La2ZrSi3 (P63/mmc) by ML-r2SCAN => lowest volume plasmon energy Ep 14 eV
K2In3Br5 (C2/m) by ML-r2SCAN+rVV10 => energy of the next conduction band above the lowest one 0.4 eV
WTiFe2 (R3m) by ML-r2SCAN => maximum local magnetic moment 2.6 μ_B
CsCaLuF6 (P-1) by ML-HSEsol => density ρ 4.7 g/cm3
K2Sr2ZrTe7 (Cmcm) by ML-r2SCAN+rVV10 => predicted lowest direct energy gap with spin–orbit effects 0.6 eV
ScIr2Si (Cmcm) by ML-r2SCAN => color coordinate L* 74
HgIn3Sn2Se8 (R3m) by ML-r2SCAN+rVV10 => reflectance at 633 nm 30 %
Cr2Mn2Ir3Pd (P-4m2) by ML-r2SCAN => imaginary part of the interband dielectric function at 3 eV 23
AcAuNb (R-3m) by ML-r2SCAN+rVV10 => atomisation energy per atom including spin-orbit effects 5.0 eV/atom
RbYSiS4 (P21) by ML-r2SCAN => predicted dE_g/d ln V 1.2 eV
Zr6S2C (P-3m1) by ML-r2SCAN => electronic DOS g(EF) 0.6 per eV per atom
Ba2PdSe3F2 (Pnma), at 300 K by ML-r2SCAN+rVV10 => median τ of heat-carrying phonons 11 ps
Na2Nb4O11 (Cc), at 300 K by ML-r2SCAN => median heat-carrier speed 2.6 km/s
AgCrO3F (C2/m) by ML-r2SCAN shifted to the HSE06 gap => νd 7
Sr2InO3Cl (P4/nmm) by ML-r2SCAN => predicted dE_g^dir/d ln V -5.7 eV
SrPPuO6 (P-31c) by ML-r2SCAN shifted to the HSE06 gap => νd 17